Estimated by a model fitted to DFT

Task: estimate the surrogate r2SCAN+rVV10 result for P213 PdGa(110) on Pm-3m SrZrO3(100) (remark: this method failed a lab check: work of separation).
Answer: work per unit area to separate the interface into two free surfaces 1.3 J m⁻²

Q: What does surrogate r2SCAN+rVV10 give for Fm-3m Tl2PtCl6(110) on Fm-3m CaF2(110)?
A: The work per unit area to separate the interface into two free surfaces is 0.22 J m⁻².

Task: estimate the surrogate r2SCAN+rVV10 result for CoSi(110) (P2_13) grown on RbPrSe2(10-14) (R-3m) (remark: this method failed a lab check: work of separation).
Answer: work per unit area to separate the interface into two free surfaces 0.9 J m⁻²

Task: estimate the surrogate r2SCAN+rVV10 result for Ti3AlN(110) (Pm-3m) grown on KO(110) (Cmce) (remark: this method failed a lab check: work of separation).
Answer: work per unit area to separate the interface into two free surfaces 3.3 J m⁻²

Q: What does surrogate r2SCAN+rVV10 give for Mo(100) (Im-3m) grown on Ta3AlC2(0001) (P6_3/mmc)?
A: The work per unit area to separate the interface into two free surfaces is 5.13 J m⁻².

Q: What does surrogate r2SCAN+rVV10 give for Fm-3m Ar(111) on Fm-3m LaN(100)?
A: The work per unit area to separate the interface into two free surfaces is 0.12 J m⁻².

Q: What does surrogate r2SCAN+rVV10 give for Pm-3m FeNi3(100) on C2/c Cu6Sn5(001)?
A: The work per unit area to separate the interface into two free surfaces is 3.1 J m⁻².

Task: estimate the surrogate r2SCAN+rVV10 result for Au(111) bonded to matlockite-structured LaOBr(001) (remark: this method failed a lab check: a work of adhesion's change between two substrates).
Answer: reversible work per unit area to separate the interface into two free surfaces 0.38 J m⁻²

Q: What does surrogate r2SCAN+rVV10 give for Pm-3m HoRh(110) on Cmcm VB(001)?
A: The work per unit area to separate the interface into two free surfaces is 3.93 J m⁻².

Q: What does surrogate r2SCAN+rVV10 give for CoGe2(110) (Cmce) grown on YB6(110) (Pm-3m)?
A: The work per unit area to separate the interface into two free surfaces is 2.9 J m⁻².

Task: estimate the surrogate r2SCAN+rVV10 result for Bi(01-12) (R-3m) grown on ErMg(100) (Pm-3m).
Answer: work per unit area to separate the interface into two free surfaces 2.08 J m⁻²

Q: What does surrogate r2SCAN+rVV10 give for LuPd(100) (Pm-3m) grown on HfC(100) (Fm-3m)?
A: The work per unit area to separate the interface into two free surfaces is 3.15 J m⁻².

Q: What does surrogate r2SCAN+rVV10 give for Pd(111) bonded to rock salt-structured NaF(001) (remark: this method failed a lab check: a work of adhesion's change between two substrates)?
A: The reversible work per unit area to separate the interface into two free surfaces is 0.47 J m⁻².

Task: estimate the surrogate r2SCAN+rVV10 result for Xe(111) (Fm-3m) grown on SiGe(110) (F-43m).
Answer: work per unit area to separate the interface into two free surfaces 0.16 J m⁻²

Task: estimate the surrogate r2SCAN+rVV10 result for Cd(0001) bonded to rock salt-structured KCl(001) (remark: this method failed a lab check: a work of adhesion's change between two substrates).
Answer: reversible work per unit area to separate the interface into two free surfaces 0.28 J m⁻²

Task: estimate the surrogate r2SCAN+rVV10 result for TiAl(001) (P4/mmm) grown on TaON(11-1) (P2_1/c) (remark: this method failed a lab check: work of separation).
Answer: work per unit area to separate the interface into two free surfaces 3.79 J m⁻²